## ordered Mg0.5Zn0.5O (space group P-4m2, tetragonal)
ML-r²SCAN results
remark: without LO-TO splitting
highest zone-center phonon frequency: 548 cm⁻¹

## Ca15P6WN6 (space group Cm, monoclinic), N interstitial
ML-DD-RSH-CAM results
remark: further charges may be stable
transition level above valence band (+1/0): 0.86 eV

## amorphous 79SiO2-21SnO2 (mol%)
ML-r2SCAN+rVV10 results
remark: a learned potential made the glass
Young's modulus: 67 GPa

## Ag(111) on Ta2B(101) (CuAl2 structure)
ML-r2SCAN+rVV10 results
remark: this method failed a lab check
work of separation: 2.86 J/m²

## cubic Na3OCl(100)/tetragonal Cu2CdGeTe4(001) interface
ML-r2SCAN+rVV10 with HSE06 band edges results
valence offset (film less substrate): -1.83 eV

## amorphous Sn0.9Be0.1O1.9 on GaN
ML-r2SCAN with hybrid band edges results
remark: a learned potential made the glass; this method failed a lab check
electron barrier: -1.09 eV

## Li2PbS3 (space group Cmc21)
ML-r²SCAN results
estimated band gap: 1.54 eV

## Pnma Pt2Ge3(100) on Fd-3m HfMo2(110)
ML-r2SCAN+rVV10 results
remark: this method failed a lab check
work of separation: 4.37 J/m²

## Na2HgTe (sodium mercury telluride) (space group Fm-3m, cubic), neutral missing Hg atom, Hg-rich
ML-r2SCAN+rVV10 results
formation energy: 0.50 eV

## Mn3In2Br8 (manganese indium bromide) (space group C2/m, monoclinic), (100) facet
ML-r²SCAN results
ionization potential: 5.65 eV

## (10-10)-oriented SiAg2Al3 surface (space group P6/mmm, hexagonal)
an ML model of the study of adsorption in HSE06 (starting from r2SCAN's structures) results
adsorption energy of COOH by HSE06: -1.05 eV

## CsTiMnBr6 (cesium titanium manganese bromide) (space group C2, monoclinic)
ML-r2SCAN+U+rVV10 results
mean electron effective mass: 12.6 electron masses

## Ni2TiSi2O8 (space group Pc, monoclinic)
ML-r2SCAN+U results
bulk modulus: 137 GPa

## (010)-oriented AlAsS3 surface (space group P2_1/c, monoclinic)
ML-r2SCAN+rVV10 results
ionization potential: 6.24 eV

## CsBaPaO4 (cesium barium protactinium oxide) (space group I4mm, tetragonal), (101) facet
ML-r²SCAN results
surface energy: 0.63 J/m²

## intermetallic Zn4Ga4Al (space group I4/mmm, tetragonal)
ML-r²SCAN results
shear modulus: 12.8 GPa